These calculated values have been blurred a little, so none is exact.

Turning to diffusion of the P_N-v_N complex in β-N₄Si₃ (q=+1) (remark: At the highest saddle the closed shell isn't the lowest electronic state), the approximate hybrid DFT (HSE06) migration energy along [0 0 1] amounts to about 4.9 eV.
According to approximate r2SCAN+rVV10 with HSE06 band edges, the ΔE_c (GdAlO₃ relative to ZnAl₂S₄) for Pnma GdAlO3(100) on Fd-3m ZnAl2S4(110) (remark: 4f levels left out) equals about 2.70 eV.
Modelling the In₀.₅Ga₀.₅As-on-InP(001) heterointerface with approximate hybrid DFT (HSE06), one finds that the ΔE_c (In₀.₅Ga₀.₅As relative to InP) is about -0.23 eV.
Within approximate r2SCAN with HSE06 band edges, the p-type Schottky barrier height for GaN(000-1) with a ScH₂ overlayer (remark: this method failed its lab check) comes to 4.24 eV.
If you need the ΔE_v (In₀.₃₁₂₅Ga₀.₆₈₇₅As₀.₃₁₂₅Sb₀.₆₈₇₅ relative to InAs₀.₉₃₇₅Sb₀.₀₆₂₅) for In0.3125Ga0.6875As0.3125Sb0.6875/InAs0.9375Sb0.0625 on GaSb(001), approximate HSE06 + spin-orbit coupling gives about 0.31 eV.
With approximate DFT (r2SCAN), the segregation energy at the most favorable site for Rh with Mg in solid solution (600 K) is -0.29 eV.
Approximate hybrid DFT (HSE06) predicts the binding energy of the complex for neutral defects (positive if bound) for a substitutional N impurity at the O site complexed with a missing O atom in C-type O₃Y₂ to be 1.81 eV.
Next is diffusion of interstitial Mg in ordered ferroelectric Hf₀.₅Zr₀.₅O₂ (q=+2), where approximate DFT (r2SCAN) puts the migration energy along [1 0 0] at 2.23 eV.
This section concerns N on O's site next to a vacancy of O in monoclinic HfO2 (P21/c) (remark: the host may rearrange around N_O–v_O(+5)), whose transition level ε(5+/4+) measured from the VBM in approximate hybrid DFT (HSE06) is about 1.1 eV.
